Approximate values from a learned model for known or invented materials (not simulated directly)

an ML model of a dielectric-dependent hybrid+SOC run on BiAl0.75Lu0.25O3/KNbO3 on KNbO3(001) (remark: this method failed a lab check) finished: Ec(KNbO3) - Ec(BiAl0.75Lu0.25O3) = -0.6 eV
ML-r2SCAN meta-GGA run on MnY5S8 (I-4m2) (remark: without LO-TO splitting) finished: ω_max(Γ) = 326 cm⁻¹
ML-r2SCAN meta-GGA run on solid solution of nitrogen in molybdenum at a temperature of 600 K finished: Gibbs energy of GB segregation = -2.1 eV
ML-r²SCAN with HSE06 band edges run on β-Ga2O3(001)/MnAlGe interface (remark: this method failed a lab check) finished: n-type barrier height = 0.0 eV
ML-r²SCAN+D3 run on melt-quenched amorphous Se58As27Sb15 (remark: a learned potential made the glass) finished: energy of formation (E_form) = -0.1 eV/atom
ML-r²SCAN+rVV10 run on Ba3Cd2As4 (C2/m), As and Cd on each other's sites, charge: 0 finished: close anti-site pair energy = 2.4 eV
ML-r2SCAN meta-GGA run on crystalline CuAlN2 on amorphous Al2O3 (remark: a learned potential made the glass; this method failed a lab check) finished: effective work function of the metal on the dielectric = 4.1 eV
ML-r2SCAN meta-GGA run on Ba12Y3Ca (P4/mmm) finished: shear modulus = 7 GPa